crystal & symmetry & method & E$_{form}$ [eV/atom] \\
\hline
caesium aluminate & R$\bar{3}$m, No. 166 & ML-r2SCAN+rVV10 & -2.6 \\